Surrogate-model predictions for real and hypothetical materials (not calculations):

melt-quenched amorphous Al₂O₃–CaO–HfO₂ (29 mol% Al₂O₃, 55.5 mol% CaO, 15.5 mol% HfO₂) by ML-r2SCAN+rVV10 (remark: a learned potential made the glass) -> Young's modulus 99 GPa
melt-quenched amorphous HfO₂-ZrO₂-Sc₂O₃ (molar ratio 91.3:6.2:2.6) by ML-r2SCAN+rVV10 (remark: a learned potential made the glass) -> Young's modulus 151 GPa
melt-quenched amorphous SiO₂-CaO-P₂O₅ (molar ratio 86.2:11.3:2.6) by ML-r2SCAN+rVV10 (remark: a learned potential made the glass) -> Young's modulus 64 GPa
melt-quenched amorphous La₀.₆Zr₀.₄O₀.₇₁N₀.₆₆ by ML-r2SCAN+rVV10 (remark: a learned potential made the glass) -> Young's modulus 88 GPa